Machine-learning estimates, not calculations

diamond cubic Si (Fd-3m), single Te atom replacing Si in the first coordination shell of Cr at an interstitial site; ML-HSE06; binding energy of the pair in charge state +1: 0.71 eV
rutile SnO2 (P42/mnm), nearest-neighbour pair of the In_Sn substitutional defect and Zr substituting for Sn; ML-HSE06 (remark: shallow levels aren't counted); energy of the +1/0 transition below the conduction band bottom: 2.6 eV
ferroelectric orthorhombic HfO2, Lu_Hf substitutional defect and Mg on the Hf sublattice on neighbouring sites; ML-predicted HSE06; binding energy (positive if they attract) (Lu_Hf(-1) + Mg_Hf(-2) → Lu_Hf–Mg_Hf(-3)): -0.27 eV
InGaZnO4 (P2/m), Ag on Ga's site next to Ba on In's site, an ordered alloy; ML-estimated HSE06; fixed-charge binding energy for Ag_Ga(-2) + Ba_In(-1) → Ag_Ga–Ba_In(-3): -0.48 eV